Approximate values from a learned model for known or invented materials (not first-principles results):

Task: estimate the ML-r2SCAN+rVV10 result for GeSeS in No. 2 (remark: without LO-TO splitting).
Answer: top zone-centre optical mode 408 cm-1

Task: estimate the ML-DFT (r2SCAN) result for Zn0.63Ge0.28In0.09O1.33 glass (remark: a learned potential made the glass).
Answer: static relative permittivity εr 11.8

Q: What does ML-r2SCAN+rVV10 give for Ga2SiTe3PtSe3 in No. 2 (300 K)?
A: The lattice thermal conductivity κl in the absence of isotopic disorder is 4.4 W/m-K.

Task: estimate the ML-r2SCAN+rVV10 result for Pnma BaCu2Se2(100) on R-3c Fe2O3(01-12) (remark: this method failed a lab check).
Answer: ideal work of separation (W_sep) 1.22 J/m^2

Q: What does ML-DFT (r2SCAN) give for a CsOsO3N(112) slab in No. 62?
A: The E_surf is 0.16 J/m^2.

Task: estimate the ML-DD-RSH-CAM with spin-orbit coupling result for Ag24AuP7Te32 in No. 2.
Answer: estimated band-gap energy 0.70 eV

Task: estimate the ML-hybrid DFT (HSE06) result for U2MnSb20Ir in No. 48.
Answer: estimated band-gap energy 0.00 eV

Q: What does ML-DFT (r2SCAN) give for a neutral missing barium atom (V(Ba)) in BaNb4Cu2MoF36 in No. 25 (Ba-rich conditions)?
A: The defect formation energy is 14.13 eV.

Task: estimate the ML-DFT (r2SCAN) result for the (111) surface of K2Sc3InSe6 in C2/m (from the bulk band edges).
Answer: ionization potential 3.76 eV

Task: estimate the ML-DFT (r2SCAN) result for Se0.37Ge0.35Sb0.17Te0.11 glass (remark: a learned potential made the glass).
Answer: static relative permittivity εr 25.6

Q: What does ML-DFT (r2SCAN) give for Nb3Ga/β-Ga2O3 (001)?
A: The areal energy density of the interface is 0.45 J/m^2.

Q: What does ML-hybrid DFT (HSE06) give for nitrogen replacing oxygen (N(O)) in AgAsTeO6 in No. 163 (remark: further charges may be stable)?
A: The transition level ε(1−/0) measured from the VBM is 1.07 eV.

Task: estimate the ML-DFT (r2SCAN) result for a Sr3AlWN5(110) slab in No. 15.
Answer: ionization potential 3.35 eV

Task: estimate the ML-DFT (r2SCAN) result for SiC4H8Br4 in P21/m.
Answer: hole effective mass mp* 4.5 mₑ

Task: estimate the ML-r2SCAN+rVV10 result for a Hg3InSe3(101) slab in No. 62 (from the bulk band edges).
Answer: ionization potential 5.31 eV

Task: estimate the ML-DFT (r2SCAN) result for W31Nb in No. 225.
Answer: bulk modulus K 319 GPa

Task: estimate the ML-DFT (r2SCAN) result for a largely disordered Ru3Sr electrode on ZrO2, with 4.5 interfacial O atoms per nm² (remark: a learned potential made the glass).
Answer: unrelaxed work of separation 3.27 J/m^2

Task: estimate the ML-r2SCAN+U result for Cu16Bi7Mo3PS32O9 in No. 2.
Answer: bulk modulus K 38.2 GPa

Task: estimate the ML-DFT (r2SCAN) result for silicon aluminum lanthanum oxynitride glass (Si0.5Al0.42La0.08O0.968N0.521) (remark: a learned potential made the glass).
Answer: energy of formation -2.36 eV atom⁻¹

Q: What does ML-r2SCAN+U give for Na10Cr3Mo7F47 in No. 15 (remark: without LO-TO splitting)?
A: The top zone-centre optical mode is 670 cm-1.

Task: estimate the ML-DFT (r2SCAN) result for LaB6/InGaAs2 (001).
Answer: areal energy density of the interface 0.83 J/m^2

Q: What does ML-r2SCAN with HSE06 band edges give for Ni3Si/AlGaN2 (10-10) (remark: this method failed a lab check)?
A: The n-SBH is 1.97 eV.

Task: estimate the ML-DFT (r2SCAN) result for the (11-20) surface of TiNiP2 in P63/mmc.
Answer: E_surf 1.37 J/m^2

Q: What does ML-r2SCAN+rVV10 give for Al0.56Zn0.44O1.28 glass (remark: a learned potential made the glass)?
A: The Young's modulus is 118 GPa.

Q: What does ML-SCAN give for Ti4Al2Zr in No. 164?
A: The formation energy is -0.25 eV atom⁻¹.

Task: estimate the ML-r2SCAN+rVV10 with HSE06 band edges result for P21/m ZrTe3(001) on Pnnm CaCl2(100) (remark: this method failed a lab check).
Answer: n-SBH 3.35 eV

Q: What does ML-DFT (r2SCAN) give for ZrMnGe2 in No. 55?
A: The shear modulus is 83 GPa.

Q: What does ML-DFT (r2SCAN) give for ScMn3Si3Ni2Ru3 in No. 216?
A: The estimated band-gap energy is 0.00 eV.

Task: estimate the ML-DFT (r2SCAN) result for a neutral missing scandium atom (V(Sc)) in Sc3Cu2Fe in No. 123 (Sc-rich conditions).
Answer: defect formation energy 2.18 eV

Task: estimate the ML-hybrid DFT (HSE06) result for Li2AgAs in Pnma.
Answer: estimated band-gap energy 0.63 eV

Task: estimate the ML-DFT (r2SCAN) result for RbK3Mg2Sn2 in No. 6 (remark: without LO-TO splitting).
Answer: top zone-centre optical mode 278 cm-1

Task: estimate the ML-r2SCAN+rVV10 result for Sn0.42Sb0.24Hf0.23Te0.11 glass (remark: a learned potential made the glass).
Answer: mass density (ρ) 7.83 g/cc